Estimated by a model fitted to DFT

| Crystal | Space group | Case | Theory | Remark | Double acceptor level (−/2−) above E$_{v}$ [eV] |
|---|---|---|---|---|---|
| ferroelectric orthorhombic HfO$_{2}$ | - | aluminum-oxygen pair (Al$_\text{Hf}$–O$_\text{Hf}$) | estimated HSE06 | shallow levels aren't counted | 3.39 |
| alpha-quartz SiO2 | P3221 | B on Si's site next to Ga on O's site | ML-estimated HSE06 | shallow levels aren't counted | 6.19 |
| α-Al2O3 | R-3c | Be on Al's site next to Zr on Al's site | ML-estimated HSE06 | shallow levels aren't counted | 7.78 |